Surrogate-model predictions

Calculations on a P dopant on an O site adjacent to a N dopant on an O site in rhombohedral lanthanum aluminate (R-3c, #167) with estimated HSE06 hybrid DFT yield a binding energy E$_b$ (positive = bound) for ($\mathrm{N_{O}}$–$\mathrm{P_{O}}$)$^{2-}$ formed from $\mathrm{N_{O}}^{-}$ + $\mathrm{P_{O}}^{-}$ of -0.04 eV.